amorphous SnOxNy (N/(N+O) = 0.48); ML-r²SCAN+rVV10 (remark: a learned potential made the glass); E_form: -0.88 eV/atom
amorphous Y₀.₇₅Ni₀.₂₅; ML-r2SCAN meta-GGA (remark: a learned potential made the glass); E_form: -0.08 eV/atom
amorphous Hf₀.₇₁Si₀.₂₃Ta₀.₀₆O₂.₀₃; ML-r²SCAN+rVV10 (remark: a learned potential made the glass); E_form: -3.49 eV/atom
amorphous Sn₀.₆₈Hf₀.₁₉Ge₀.₁₃O₂; ML-r²SCAN+rVV10 (remark: a learned potential made the glass); E_form: -2.09 eV/atom
amorphous Sb45Zn30In25 oxide; ML-r²SCAN+rVV10 (remark: a learned potential made the glass); E_form: -1.65 eV/atom
amorphous As₁₀Ge₃₀Se₂₇Te₃₃; ML-r²SCAN+rVV10 (remark: a learned potential made the glass); E_form: -0.03 eV/atom
amorphous Al49P37La14; ML-r2SCAN meta-GGA (remark: a learned potential made the glass); E_form: -0.65 eV/atom
amorphous Ta₀.₄₈B₀.₄₂Al₀.₁O₁.₉₈; ML-r²SCAN+rVV10 (remark: a learned potential made the glass); E_form: -2.83 eV/atom
amorphous H₆₇Nb₃₃ (ρ = 2.086 g/cm³); ML-r²SCAN+rVV10 (remark: a learned potential made the glass); E_form: -0.21 eV/atom
amorphous Ti49La45Zr6 oxide; ML-r²SCAN+rVV10 (remark: a learned potential made the glass); E_form: -3.61 eV/atom
amorphous Hf97Si3 oxide; ML-r²SCAN+rVV10 (remark: a learned potential made the glass); E_form: -3.71 eV/atom
amorphous Sc40N35Al25 oxynitride with 23% N; ML-r²SCAN+rVV10 (remark: a learned potential made the glass); E_form: -2.56 eV/atom